Estimated by a model fitted to DFT

Formula; Functional; Work of separation [J m-2]
Cmcm LaRh(001) on Pm-3m ZrRu(100); ML-estimated r2SCAN+rVV10; 3.2